Ti6SiSnSb in P-62m was studied in ML-DFT (r2SCAN), where its F_vib(200 K) equals 23 meV per atom.

hafnium iridium germanide (Hf4Ir7Ge6) in Im-3m was studied in ML-DFT (r2SCAN), where its F_vib(200 K) equals 2 meV per atom.

Within ML-DFT (r2SCAN), Sr2BN2I in P2_1/m is found to have a F_vib(200 K) of 41 meV per atom.

HfVSi2O7 in Cm was studied in ML-r²SCAN+U, where its F_vib(200 K) equals 79 meV per atom.

H3AsO4 in P21/c was studied in ML-r²SCAN+rVV10, where its F_vib(200 K) equals 152 meV per atom.

Within ML-DFT (r2SCAN), calcium cobalt phosphide (Ca2CoP2) in Cmc2_1 is found to have a F_vib(200 K) of 22 meV per atom.

Within ML-r²SCAN+U, KRbCa2SiGeO8 in C2/c is found to have a F_vib(200 K) of 54 meV per atom.

Within ML-DFT (r2SCAN), vanadium germanide (VGe10) in Fd-3m is found to have a F_vib(200 K) of 12 meV per atom.

Sc6SO12 in R-3 was studied in ML-DFT (r2SCAN), where its F_vib(200 K) equals 71 meV per atom.

MgSnAsP in I2_12_12_1 was studied in ML-r²SCAN+rVV10, where its F_vib(200 K) equals 16 meV per atom.

calcium yttrium platinum oxide (Ca2YPtO6) in P2_1/c was studied in ML-r²SCAN+U, where its F_vib(200 K) equals 48 meV per atom.

Co2MnS4 in Fd-3m was studied in ML-DFT (r2SCAN), where its F_vib(200 K) equals 38 meV per atom.

Within ML-DFT (r2SCAN), Ag2B2TeS3 in C2 is found to have a F_vib(200 K) of 29 meV per atom.

CF2N4 in P1 was studied in ML-r²SCAN+rVV10, where its F_vib(200 K) equals 106 meV per atom.

Within ML-DFT (r2SCAN), YFe6Ge6 in P6/mmm is found to have a F_vib(200 K) of 16 meV per atom.

Within ML-r²SCAN+rVV10, rubidium selenide (Rb2Se) in Pnma is found to have a F_vib(200 K) of -35 meV per atom.

Cu2Si2AsSb3 in C2 was studied in ML-DFT (r2SCAN), where its F_vib(200 K) equals 7 meV per atom.

Within ML-DFT (r2SCAN), bismuth tin oxide (Bi2SnO5) in Cmc2_1 is found to have a F_vib(200 K) of 36 meV per atom.

La6Mg23Ge in Fm-3m was studied in ML-DFT (r2SCAN), where its F_vib(200 K) equals 6 meV per atom.

Within ML-DFT (r2SCAN), MgMn2Sn2 intermetallic in I4/mmm is found to have a F_vib(200 K) of -4 meV per atom.

Within ML-DFT (r2SCAN), RbAlAs2S5 in P1 is found to have a F_vib(200 K) of 12 meV per atom.

Within ML-DFT (r2SCAN), Mo3Ga intermetallic in Pm-3n is found to have a F_vib(200 K) of 21 meV per atom.

Within ML-DFT (r2SCAN), BaCa3Al8Sn4N16 in Pmmn is found to have a F_vib(200 K) of 70 meV per atom.

Within ML-DFT (r2SCAN), Ge3PdS6O in P6_3mc is found to have a F_vib(200 K) of 28 meV per atom.

Within ML-DFT (r2SCAN), PtOSe in P213 is found to have a F_vib(200 K) of 31 meV per atom.

CsRbH2SeS in P-6m2 was studied in ML-r²SCAN+rVV10, where its F_vib(200 K) equals 46 meV per atom.

Within ML-r²SCAN+U+rVV10, francium rubidium chromium fluoride (FrRbCr3F8) in C2 is found to have a F_vib(200 K) of 21 meV per atom.

Within ML-DFT (r2SCAN), Sr2V4Zn2SiO15 in P21/c is found to have a F_vib(200 K) of 61 meV per atom.

Within ML-DFT (r2SCAN), BaNb2O6 in Pbam is found to have a F_vib(200 K) of 51 meV per atom.

Within ML-DFT (r2SCAN), Co2AlCu2 intermetallic in P-3m1 is found to have a F_vib(200 K) of 22 meV per atom.

Hf6MgTa2V2N13 in R-3m was studied in ML-DFT (r2SCAN), where its F_vib(200 K) equals 57 meV per atom.

Within ML-DFT (r2SCAN), rubidium vanadium fluoride (RbVF6) in R-3 is found to have a F_vib(200 K) of 32 meV per atom.